# Neural-network predictions for known or invented materials (not first-principles results)

When the (10-3) surface of Rb2LiMgNbF10 [No. 4] is calculated with ML-r²SCAN, the ionization potential is 8.36 eV.

When the (01-1) surface of SrCaSmBiO6 [No. 2] is calculated with ML-r2SCAN+rVV10 (remark: 4f levels left out), the ionization potential is 5.25 eV.